Machine-learning estimates

MnHCO3 [P21/c]; ML-r2SCAN+U; elastic constant (C44) 24.9 GPa
La2CoGa2 [C2/m]; ML-r2SCAN; elastic constant (C44) 31.3 GPa
SnRh2SbTe4 [P2/m]; ML-r2SCAN+rVV10; elastic constant (C44) 46.2 GPa
SnIn5Sr3Ba2 [P-6m2]; ML-r2SCAN; elastic constant (C44) 17.5 GPa
PdCo3Fe5Nb [Cmmm]; ML-r2SCAN; elastic constant (C44) 100.1 GPa
NaBaAgSiO4 [P-421m]; ML-r2SCAN; elastic constant (C44) 28.0 GPa
CrAlAsO6 [P-31c]; ML-r2SCAN+U; elastic constant (C44) 141.8 GPa
LaZrF7 [P21]; ML-r2SCAN; elastic constant (C44) 22.3 GPa
Cu3PS3 [P212121]; ML-r2SCAN; elastic constant (C44) 23.9 GPa
Zr3Mg [Pm-3m]; ML-r2SCAN+rVV10; elastic constant (C44) 59.5 GPa
In2SrPt2 [C2/m]; ML-r2SCAN; elastic constant (C44) 35.2 GPa
V3Ta3Y3Si2C [Fd-3m]; ML-r2SCAN; elastic constant (C44) 81.0 GPa